# A fitted model's guesses for possibly hypothetical materials

Formula  Symmetry  Case  Method  Remark  Result
a-Ti0.43Hf0.37Mg0.2O1.8  -  -  ML-r2SCAN with HSE06's shift  a learned potential made the glass; this method failed a lab check  estimated Tauc band gap 4.3 eV
La4AlO3  Pm-3m  -  ML-DFT (r2SCAN)  -  heat of formation -2.4 eV per atom
CdZnSb2 (100)  P2_12_12_1  from the bulk band edges  ML-hybrid DFT (HSE06)  -  IP 4.7 eV
GaBSO6 (111)  P-1  -  ML-DFT (r2SCAN)  -  specific surface energy 0.5 J/m2
NaCeP4O12 (20-1)  C2/c  -  ML-r2SCAN+U  -  specific surface energy 0.6 J/m2
KTlYInSe4  Immm  -  ML-DFT (r2SCAN)  without LO-TO splitting  maximum zone-center phonon frequency (no LO-TO splitting) 204 cm⁻¹
a-B0.56Sc0.35Zr0.09O1.545  -  -  ML-DFT (r2SCAN)  a learned potential made the glass  static k value 10
Cu4Ni62Si34 metallic glass  -  -  ML-DFT (r2SCAN)  a learned potential made the glass  mass density ρm 7.2 g/cm^3
gold  P6_3/mmc  dilute P impurity  ML-DFT (r2SCAN)  -  solution energy relative to the elemental solute 1.3 eV
Sc3RhN  Pm-3m  pair of Sc_Rh and Rh_Sc antisite defects, charge: 0  ML-DFT (r2SCAN)  -  swap energy ΔE_swap for two nearby atoms 3.8 eV
wolfram  Im-3m  dilute Cr impurity  ML-DFT (r2SCAN)  -  solution energy relative to the elemental solute 0.4 eV
Na2HgGeSe2S2  C2  Na migration by the interstitial mechanism, charge: 1, path: the easiest  ML-HSE06 on a learned potential's paths  -  migration barrier Em 0.2 eV
RbYZn2S4 (01-14)  P-3m1  -  ML-r2SCAN+rVV10  -  specific surface energy 0.6 J/m2
Li2Nb4Co3GeC3 (0001)  R-3  -  ML-DFT (r2SCAN)  -  E_vac − EF 3.4 eV
C8H12Br4  P2_1/c  -  ML-r2SCAN+rVV10  -  estimated bandgap 4.7 eV
TaMoN/InGaAs2(110) metal-semiconductor junction  -  -  ML-DFT (r2SCAN)  -  interface energy 0.5 J/m2
C2/c VS4(010) covered by F-43m InSb(110)  -  -  ML-r2SCAN+rVV10 with HSE06 band edges  -  band offset VBM(InSb) − VBM(VS4) 0.8 eV
Mg2Cd8Hg10Se15S5  Pc  -  ML-hybrid DFT (HSE06)  -  estimated bandgap 0.9 eV
NiPdCu2ZnAl3  R3m  -  ML-HSEsol  -  estimated bandgap 0.0 eV
Pm-3n V3Sb(110)/Pn-3m Ag2O(110) interface  -  -  ML-r2SCAN+rVV10 with HSE06 band edges  this method failed a lab check  n-type Schottky barrier height 0.0 eV
a-As14Se86  -  -  ML-r2SCAN+D3  a learned potential made the glass  formation energy E_f 0.1 eV per atom
Pr2Fe2O3Se2  I4/mmm  -  ML-r2SCAN and HSE06  -  electronic part of the relative permittivity (εel) 5.8
GaN channel with an a-Ti0.8Ba0.2O1.1N0.47 dielectric  -  -  ML-r2SCAN with hybrid band edges  a learned potential made the glass; this method failed a lab check  conduction-band offset ΔEc (Ti0.8Ba0.2O1.1N0.47 minus GaN) 0.6 eV